# ML estimates for known or invented materials (not calculations)

Ga7Te10 in R32 by ML-r²SCAN and r²SCAN+rVV10 => high-frequency dielectric constant ε∞ 9
interface of InGaN (In fraction 0.3125) with InAlN (In fraction 0.125), strained to GaN (10−10) by ML-HSE06 + spin-orbit coupling (remark: this method failed a lab check) => CBM of the second layer relative to the first layer 1.3 eV
amorphous Sb37As7S31Te25 by ML-r²SCAN with HSE06's shift (remark: a learned potential made the glass; this method failed a lab check) => predicted Tauc optical gap 1.0 eV
monolayer α-In2Se3 (octahedral In down)/W (100) interface by ML-r²SCAN+rVV10 => unrelaxed work of separation W_sep 5.5 J/m2
Rb2SnCl6 (110) covered by MgBr2 (0001) by ML-r²SCAN+rVV10 with HSE06 band edges => VBM of the film relative to the substrate 0.4 eV
Ag2CaGeO4 in I-4, Ge vacancy by ML-r²SCAN with HSE06 band edges (remark: further charges may be stable) => E(0/−1) - E_VBM 1.3 eV
amorphous (SiO2)0.503(TiO2)0.354(P2O5)0.086(B2O3)0.057 by ML-r²SCAN with HSE06's shift (remark: a learned potential made the glass; this method failed a lab check) => predicted Tauc optical gap 4.6 eV
CaZn2P2 in P-3m1, (01-13) surface by ML-r2SCAN => surface energy γ 0.7 J/m2